Neural-network predictions for possibly hypothetical materials (not simulated directly):

crystal & space group & theory & elastic modulus c$_{44}$ [GPa] \\
\hline
Dy$_{2}$HfSe$_{5}$ & Pnma & ML-DFT-r2SCAN & 45.8 \\
Ga7AlSb8 & F-43m & ML-r²SCAN+rVV10 and r²SCAN & 42.6 \\
Ti$_{2}$Fe$_{2}$Ir$_{2}$ZnAl & P$\bar{4}$m2 & ML-DFT-r2SCAN & 124.4 \\
Ac$_{5}$YP$_{6}$ & P4$_{2}$/nmc & ML-r²SCAN+rVV10 & 36.7 \\
CaTeO$_{3}$ & Pnma & ML-DFT-r2SCAN & 34.2 \\
CsRb$_{4}$MoWF$_{13}$ & C2/m & ML-r²SCAN+U & 12.0 \\
LaAsS4 & I41/acd & ML-r²SCAN+rVV10 & 20.7 \\
Yb$_{3}$Nb$_{2}$O$_{5}$N$_{2}$ & I4/mmm & ML-DFT-r2SCAN & 78.3 \\
Ca2Ir4Ga3Ge & P-4m2 & ML-DFT-r2SCAN & 31.3 \\
NiMg5Cu2 & Immm & ML-DFT-r2SCAN & 43.9 \\
Sr$_{2}$ZnAs$_{2}$ & Ibam & ML-r²SCAN+rVV10 and r²SCAN & 26.3 \\
Ti$_{6}$RuTe$_{2}$ & P$\bar{6}$2m & ML-DFT-r2SCAN & 71.0 \\